NiMgAgF6 (C2/c) by ML-PBEsol+U => static dielectric constant 6.9
amorphous S73Mg27 oxide by ML-r2SCAN+rVV10 (remark: a learned potential made the glass) => formation energy -2.07 eV/atom
rhombohedral Bi (0001)/fluorite CaF2 (111) interface by ML-r2SCAN+rVV10 with HSE06 band edges (remark: this method failed a lab check) => electron barrier 3.72 eV
P12H26Br2N2Pt2 (P-1) by ML-HSE06 => predicted band gap 3.06 eV
Cu (001)/Li2O (110) stack by ML-r2SCAN+rVV10 with HSE06 band edges => electron barrier 3.50 eV
GaCr3C(112) surface (Cmcm) by ML-r2SCAN => surface energy 1.98 J/m²
Ag alloyed with La (T = 650 K) by ML-r2SCAN => free energy of segregation to grain boundaries -0.92 eV
CoF4 (Fdd2) by ML-HSE06 => predicted band gap 3.06 eV
Pd9CrTe2 (P4/mmm) by ML-r2SCAN => phonon-limited resistivity at 300 K 67 μΩ cm
orthorhombic AlInN2 (010) [wurtzite (10-10)]/TiO2 (100) [P4_2/mnm] stack by ML-r2SCAN+rVV10 (remark: this method failed a lab check) => work of separation 0.98 J/m²
In0.625Al0.1875Ga0.1875As/GaAs on In0.1875Al0.8125As(001) by ML-HSE06+SOC (remark: this method failed a lab check) => hole barrier from the first layer into the second -0.02 eV
AuCo2Cr3K2Se8 (Cmcm) by ML-r2SCAN+rVV10 => predicted band gap 0.20 eV
TcOI2 (C2), calculated at 300 K by ML-r2SCAN+rVV10 => isotopically pure lattice thermal conductivity 7.8 W/(m K)
R-3m B13C2(0001) on Pna21 MgSiN2(010) by ML-r2SCAN+rVV10 with HSE06 band edges (remark: this method failed a lab check) => electron barrier 2.72 eV
Sn4Ag8Zn3Ca (P-3m1) by ML-r2SCAN => plasma frequency 5.05 eV
Pd6W2Rb (Pmma) by ML-r2SCAN => predicted band gap 0.00 eV
CdMg4S5 (I-4m2), point defect P(i), under the most favorable growth conditions for the defect by ML-r2SCAN with HSE06 band edges (remark: further charges may be stable) => formation energy with Fermi level in mid gap 2.99 eV
AgAlSiO4 (R3c), Ag vacancy, in the growth that favours it most by ML-r2SCAN with HSE06 band edges (remark: further charges may be stable) => formation energy with Fermi level in mid gap 0.65 eV
Nb3FeNd2Ca2O14(001) surface (P2/c) by ML-r2SCAN+U+rVV10 (remark: 4f levels left out) => ionization energy 6.05 eV
SnCaRb2Br8 (P-1) by ML-r2SCAN => shear modulus 5.5 GPa
VRh–InP (100) interface by ML-r2SCAN with HSE06 band edges (remark: this method failed a lab check) => electron barrier 0.37 eV
Al2SrBa2As4 (Cmcm), point defect V(Al) by ML-HSE06 (remark: further charges may be stable) => transition level above valence band (0/-1) 0.18 eV
CuAu(101) on Li2O(110) (antifluorite structure) by ML-r2SCAN+rVV10 (remark: this method failed a lab check) => work of separation 1.01 J/m²
a-SiO2/a-HfO2 heterostructure with a ternary oxide interlayer of 75 cation% Y and 25 cation% Sc by ML-r2SCAN (remark: a learned potential made the glass; this method failed a lab check; the HfO2 is largely crystalline) => threshold shift -0.332 V
ReGd6CaSi8O28(110) surface (P1) by ML-r2SCAN => surface energy 1.10 J/m²
Hf2La2CN (P4/mmm) by ML-r2SCAN => formation energy -0.82 eV per atom
GaPt6Zr (Fm-3m) by ML-r2SCAN => shear modulus 88 GPa
IrRu on amorphous SiO2 by ML-r2SCAN (remark: a learned potential made the glass; this method failed a lab check) => effective work function 4.54 eV
interface of GaAs with Al0.5Ga0.5As0.625P0.375, pseudomorphic on Ge(001) by ML-HSE06+SOC (remark: this method failed a lab check) => hole barrier from the first layer into the second 0.39 eV
Sn0.42In0.41W0.17Ox glass by ML-r2SCAN with HSE06's shift (remark: a learned potential made the glass; this method failed a lab check) => predicted Tauc gap 3.14 eV
Ir (001)/YAlO3 (010) stack by ML-r2SCAN+rVV10 with HSE06 band edges => electron barrier 4.30 eV
Cu3Zn/amorphous SiO2 gate stack by ML-r2SCAN (remark: a learned potential made the glass) => unrelaxed work of separation 0.34 J/m²